Estimates, from a fitted model

# ML-estimated refractive index; ML-estimated formation enthalpy [eV/atom]; ML-estimated bandgap [eV]
Cs3NaBe2F8, 1.41, -3.33, 9.7
NaFeHSO5, 1.61, -1.68, 3.4
Al0.22Ga0.78N, 2.27, -0.94, 3.9
CdSi0.98Sn0.02P2 (I-42d, #122), 3.12, -0.28, 2.2
KFe5S8, 3.09, -0.66, 0.67
Li2Ba2Mo3O12, 1.84, -2.49, 4.0
RbH2Br2Cl, 1.60, -1.11, 6.4
Na2GeLa2PtC2O12, 1.88, -2.24, 2.9